# A fitted model's guesses for known or invented materials

cubic Zr3Nb13Cr2Pd6 (space group Pm-3m)
functional: ML-DFT (r2SCAN)
phonon cutoff frequency: 273 cm⁻¹

LaCr3O6 (space group C2/m)
functional: ML-DFT (r2SCAN)
phonon cutoff frequency: 683 cm⁻¹

orthorhombic BaSc2Te4 (space group Pnma)
functional: ML-r²SCAN+rVV10
phonon cutoff frequency: 257 cm⁻¹

MnTeS (space group F-43m)
functional: ML-DFT (r2SCAN)
phonon cutoff frequency: 335 cm⁻¹